## V2Lu2Si3O12 [I41/acd, #142]
ML-r²SCAN+U results
m_h*: 20 m_e

## HfTa8 [I4/mmm], (100) surface
ML-r2SCAN meta-GGA results
surface energy γ: 2.5 J/m^2

## Zn0.8125Mg0.1875Se/In0.5625Al0.4375As on GaSb(001)
ML-HSE06+SOC results
remark: this method failed a lab check
CBO (In0.5625Al0.4375As − Zn0.8125Mg0.1875Se): -0.2 eV

## LaGaSb2 (lanthanum gallium antimonide) [C2221, #20], (041) face
ML-r²SCAN+rVV10 results
electron work function: 4.1 eV

## BaCa2Br6 (barium calcium bromide) [P-31m, #162]
ML-r2SCAN meta-GGA results
B_0: 22 GPa

## 1L-SnO supported on gold(110)
ML-r²SCAN+rVV10 with HSE06 band edges results
remark: this method failed a lab check
n-type Schottky barrier: 1.6 eV

## ScBe2SbO6 [R3, #146]
ML-PBEsol+U results
ε_s: 13

## AlMnCo2 [R-3m], (0001) surface
ML-r2SCAN meta-GGA results
electron work function: 4.2 eV

## Ca5MgO6 (calcium magnesium oxide) [Pbcm, #57]
ML-r²SCANh results
remark: without LO-TO splitting
top zone-centre optical mode: 552 1/cm

## gallium arsenide (110)/vanadium diboride interface
ML-r2SCAN meta-GGA results
interface energy: 1.7 J/m^2

## (001) Er5Si8Sn5 surface [C2/m, #12]
ML-GGA-PBEsol results
electron work function: 4.7 eV

## BiHf15O32 [P1]
ML-r2SCAN meta-GGA results
remark: without LO-TO splitting
top zone-centre optical mode: 771 1/cm